Q: What does ML-r²SCAN+D4 give for I2Mg2Te in Amm2?
A: The bulk modulus is 14.7 GPa.